Approximate values from a learned model for possibly hypothetical materials (not calculations)

crystal, space group, method, highest LO phonon frequency at Γ [1/cm]
Fe3Si4O12, "P-1, #2", ML-r2SCAN, 1172